Estimated by a model fitted to DFT

estimated HSE06 predicts that the Na–Mn complex (Na<sub>i</sub>–Mn<sub>i</sub>) in 4H-SiC (remark: shallow levels aren't counted) has a transition level above valence band (+1/0) of 2.66 eV.
ML-estimated HSE06 predicts that Be on Al's site next to interstitial Co in wurtzite AlN (P63mc) (remark: shallow levels aren't counted) has a transition level above valence band (+2/+1) of 0.86 eV.
ML-predicted HSE06 predicts that As on Sn's site next to a vacancy of O in α-SnO (P4/nmm) (remark: shallow levels aren't counted) has a transition level above valence band (+3/+1) of 0.01 eV.
ML-HSE06 gives the Sr–Li complex (SrLa–LiAl) in rhombohedral AlLaO<sub>3</sub> (R-3c) (remark: shallow levels aren't counted) a transition level above valence band (-1/-2) of 1.13 eV.
ML-estimated HSE06 predicts that the Nb–Mo complex (NbAl–MoAl) in α-Al<sub>2</sub>O<sub>3</sub> (remark: shallow levels aren't counted) has a transition level above valence band (+2/+1) of 3.72 eV.
ML-estimated HSE06 predicts that Be on Zr's site next to interstitial Mn in HfZrO4 (Pc) (an ordered alloy) (remark: shallow levels aren't counted) has a transition level above valence band (-1/-2) of 4.26 eV.
ML-HSE06 predicts that the Cu–F complex (Cu<sub>i</sub>–F<sub>O</sub>) in m-ZrO<sub>2</sub> (remark: shallow levels aren't counted) has a transition level above valence band (+2/0) of 4.31 eV.
ML-HSE06 gives the Cr–Sc complex (Cr<sub>i</sub>–Sc<sub>Zn</sub>) in B4 ZnO (remark: shallow levels aren't counted) a transition level above valence band (+2/+1) of 1.74 eV.